Within ML-DFT-r2SCAN, the (100) Zr2Cr3Fe surface in Amm2 is found to have an adsorption energy of F by r2SCAN of -2.69 eV.
Within ML-DFT-r2SCAN, the (011) surface of Li2PbGeO4 in Pmn21 is found to have a surface energy of 0.51 J/m2.
the (114) Pd14AgSb surface in I4/mmm was studied in ML-DFT-r2SCAN, where its work function equals 5.06 eV.
ZnCrSnF6 in Cc was studied in ML-r²SCAN+U, where its formation energy equals -2.53 eV/atom.
Within ML-r²SCAN+rVV10 with HSE06 band edges, a vacant sulfur site (Va_S) in Tl5Nb2S4Cl9 in I4mm (remark: further charges may be stable) is found to have a transition level above valence band (0/-1) of 1.92 eV.
Within ML-r²SCAN with HSE06 band edges, CuGa2 on GaP(001) (remark: this method failed a lab check) is found to have an electron barrier of 1.31 eV.
Within ML-r²SCAN+rVV10, P42/nmc ZrO2(101) on Im-3m W(100), fit 2 (remark: this method failed a lab check) is found to have a work of separation of 2.71 J/m².
Nickel vacancy migration in Ni3SbS4 in I-42m (path: the easiest) was studied in ML-r²SCAN on a learned potential's paths, where its migration barrier equals 0.84 eV.
Within ML-DFT-HSE06, non-crystalline titanium yttrium silicon oxide (Ti0.54Y0.25Si0.21O1.875) (remark: a learned potential made the glass) is found to have a predicted gap with tail states of 4.30 eV.
Within ML-r²SCAN+rVV10 with HSE06 band edges, the Ir(111)–cuprite-structured Cu2O(111) interface is found to have an electron barrier of 1.15 eV.
Within ML-DFT-r2SCAN, non-crystalline ZrSiYON (20.1 at.% Zr, 14.2 at.% Si, 5.1 at.% Y, 29.7 at.% O and 30.9 at.% N) (remark: a learned potential made the glass) is found to have a static dielectric constant of 19.8.
Within an ML model of the study of a defect (r²SCAN, against HSE06's band edges), the hydrogen interstitial (H_i) in cadmium telluride in F-43m (remark: further charges may be stable) is found to have a defect's formation energy in mid-gap, under the growth that favours it of 1.86 eV.